Q: What does ML-r2SCAN+rVV10 give for KTe2 [I4/mmm]?
A: The free-carrier plasma frequency is 6.13 eV.

Q: What does ML-DFT-r2SCAN give for AlAg4Sr2Ge3 [Pmmm]?
A: The free-carrier plasma frequency is 4.60 eV.

Q: What does ML-DFT-r2SCAN give for Ba2Fe4HC8F [C2/m]?
A: The free-carrier plasma frequency is 1.19 eV.

Task: estimate the ML-DFT-r2SCAN result for MgMoB4 [Pbam].
Answer: free-carrier plasma frequency 1.99 eV